At the ML-r2SCAN+rVV10 level, Cd$_3$Mg$_2$CaSrSb$_9$As [Cmc2$_1$, orthorhombic] shows a stiffness coefficient c$_{44}$ of 18.8 GPa.

According to ML-r2SCAN meta-GGA, V$_5$Rb$_2$Cs$_5$Si$_2$O$_{20}$ [C2/m, monoclinic] has a stiffness coefficient c$_{44}$ of 13.2 GPa.

According to ML-r2SCAN+rVV10, Bi$_2$La$_6$SBr [Fm$\bar{3}$m, cubic] has a stiffness coefficient c$_{44}$ of 21.0 GPa.

According to ML-r2SCAN meta-GGA, Bi$_2$LaFr$_3$O$_6$ [P$\bar{3}$m1, trigonal] has a stiffness coefficient c$_{44}$ of 15.9 GPa.